Estimates for ideal, clean interfaces

## RbAu(110) on tetragonal BaTiO3(100)
surrogate r²SCAN+rVV10 results
work of separation: 0.87 J/m²

## Pd2Si(11−21)–Rh(111) interface
surrogate r²SCAN+rVV10 results
remark: this method has passed no lab check, and failed one on pairs that react
work of separation: 4.14 J/m²

## Pd2B(010) on TeO2(101)
surrogate r²SCAN+rVV10 results
remark: this method failed a lab check: work of separation
work of separation: 1.39 J/m²

## ThIr5(0001) on TaSb2(001)
surrogate r²SCAN+rVV10 results
work of separation: 4.82 J/m²